Machine-learning estimates (not simulated directly).

With ML-r2SCAN, we obtain for MnPd2PtTa [P4/mmm] an Im ε_inter at ħω = 1 eV of 28.4. With ML-r2SCAN, we obtain for Ga6AuIr [P-6m2] an Im ε_inter at ħω = 1 eV of 42.4. Calculations on Ca2Al4Zn9Pd9 [P-1] with ML-r2SCAN yield an Im ε_inter at ħω = 1 eV of 44.2. With ML-r2SCAN, we obtain for Ta3NbW2 [P4/mmm] an Im ε_inter at ħω = 1 eV of 21.6. Calculations on YScNi2F [P-4m2] with ML-r2SCAN yield an Im ε_inter at ħω = 1 eV of 19.6. With ML-r2SCAN, we obtain for SnRhGe2 [Immm] an Im ε_inter at ħω = 1 eV of 34.1. Calculations on Sc2Ni2In [P4_222] with ML-r2SCAN yield an Im ε_inter at ħω = 1 eV of 36.3. With ML-r2SCAN, we obtain for Zn7Si5 [C2/m] an Im ε_inter at ħω = 1 eV of 23.6. With ML-r2SCAN, we obtain for CaIr2GeAs [C2/m] an Im ε_inter at ħω = 1 eV of 19.8. Calculations on Ba2Pd7InGe3 [I-4m2] with ML-r2SCAN yield an Im ε_inter at ħω = 1 eV of 28.9. Calculations on In14Si3Ge [P2_1/c] with ML-r2SCAN yield an Im ε_inter at ħω = 1 eV of 66. With ML-r2SCAN, we obtain for CuSrSc6 [I-42m] an Im ε_inter at ħω = 1 eV of 32.3. With ML-r2SCAN, we obtain for PdSiP [C2/m] an Im ε_inter at ħω = 1 eV of 9.2. Calculations on Y3SiNi3GeRh [P4mm] with ML-r2SCAN yield an Im ε_inter at ħω = 1 eV of 26.4. With ML-r2SCAN, we obtain for Ni2Ir2PdRu3Rh4 [Pmmm] an Im ε_inter at ħω = 1 eV of 98. With ML-r2SCAN+rVV10, we obtain for Ba2IrNi [R3m] an Im ε_inter at ħω = 1 eV of 18.3. With ML-r2SCAN, we obtain for LiAg4 [C2/m] an Im ε_inter at ħω = 1 eV of 10.9. Calculations on NaGaTe2 [R-3m] with ML-r2SCAN+rVV10 yield an Im ε_inter at ħω = 1 eV of 1.82. With ML-r2SCAN, we obtain for Sc2CCl [R-3m] an Im ε_inter at ħω = 1 eV of 2.04. With ML-r2SCAN, we obtain for LaPd4Sc [F-43m] an Im ε_inter at ħω = 1 eV of 43.4. With ML-r2SCAN, we obtain for VPdAuSi [P-31m] an Im ε_inter at ħω = 1 eV of 31.1. Calculations on CaYPdAg [Amm2] with ML-r2SCAN yield an Im ε_inter at ħω = 1 eV of 30.6. With ML-r2SCAN, we obtain for La3Zn8 [Immm] an Im ε_inter at ħω = 1 eV of 37.1. Calculations on Ba3Rh [Cmcm] with ML-r2SCAN+rVV10 yield an Im ε_inter at ħω = 1 eV of 21.1. Calculations on Ni12In3Sb [P4/mmm] with ML-r2SCAN yield an Im ε_inter at ħω = 1 eV of 68. With ML-r2SCAN, we obtain for BaLi3Pt2 [P6/mmm] an Im ε_inter at ħω = 1 eV of 12.4. With ML-r2SCAN, we obtain for Yb3MgO [Pm-3m] an Im ε_inter at ħω = 1 eV of 20.8. With ML-r2SCAN, we obtain for Pu9Mn3Te8Se16 [Cm] an Im ε_inter at ħω = 1 eV of 8.6. With ML-r2SCAN, we obtain for Ta4Au2CN [P-3m1] an Im ε_inter at ħω = 1 eV of 31.5. Calculations on Ni3Cu4 [I4/mmm] with ML-r2SCAN yield an Im ε_inter at ħω = 1 eV of 33.8. With ML-r2SCAN+rVV10, we obtain for Co3Bi2Se2 [C2/m] an Im ε_inter at ħω = 1 eV of 24.9. Calculations on CrNi2Pt [I-4m2] with ML-r2SCAN yield an Im ε_inter at ħω = 1 eV of 50.1.